Crystal & Method & Remark & E [GPa] \\
\hline
amorphous Si57Al28Ge15 oxide & ML-r2SCAN+rVV10 & a learned potential made the glass & 71 \\
amorphous Y56Nb44 oxide & ML-r2SCAN+rVV10 & a learned potential made the glass & 102 \\
amorphous La95Lu5 oxide & ML-r2SCAN+rVV10 & a learned potential made the glass & 76 \\
amorphous In51Te49 & ML-r2SCAN+rVV10 & a learned potential made the glass & 31 \\
a-FeNbZnSi (atomic ratio Fe:Nb:Zn:Si = 50:10:9:31) & ML-r2SCAN meta-GGA & a learned potential made the glass; the modulus is about 15% above a fully relaxed glass's & 155 \\
non-crystalline SiN:H (50 at.% Si, 21 at.% N and 29 at.% H, ρ = 2.564 g/cm³) & ML-r2SCAN+rVV10 & a learned potential made the glass & 141 \\
non-crystalline Hf–Zr–O–N (30.1 at.% Hf, 8 at.% Zr, 33.4 at.% O and 28.5 at.% N) & ML-r2SCAN+rVV10 & a learned potential made the glass & 162 \\
non-crystalline WSi (atomic ratio W:Si = 33:67, ρ = 2.467 g/cm³) & ML-r2SCAN+rVV10 & a learned potential made the glass & 183 \\
non-crystalline BSeS (atomic ratio B:Se:S = 13:69:18) & ML-r2SCAN+rVV10 & a learned potential made the glass & 13 \\
amorphous Pt67Ta33 oxide & ML-r2SCAN+rVV10 & a learned potential made the glass & 80 \\
non-crystalline In–Ga–P–O (13.2 at.% In, 11.8 at.% Ga, 10.7 at.% P and 64.3 at.% O) & ML-r2SCAN+rVV10 & a learned potential made the glass & 84 \\
amorphous Ni86Nb14 oxide & ML-r2SCAN+rVV10 & a learned potential made the glass & 103 \\
amorphous Si41Al35Ni24 oxide & ML-r2SCAN+rVV10 & a learned potential made the glass & 92 \\
non-crystalline Si–Al–O–N (31.1 at.% Si, 3.8 at.% Al, 59.2 at.% O and 5.9 at.% N) & ML-r2SCAN+rVV10 & a learned potential made the glass & 85 \\
amorphous Al66Li34 oxynitride with 55% N & ML-r2SCAN+rVV10 & a learned potential made the glass & 162 \\
a-WNi (atomic ratio W:Ni = 65:35) & ML-r2SCAN+rVV10 & a learned potential made the glass & 202 \\